# Properties predicted by machine learning (not first-principles results)

Calculations on non-crystalline Ge<sub>0.13</sub>Si<sub>0.37</sub>Se<sub>0.5</sub> with ML-r2SCAN+D3 (remark: a learned potential made the glass) yield an estimated E<sub>gap</sub> (excl. tail states) of 1.79 eV.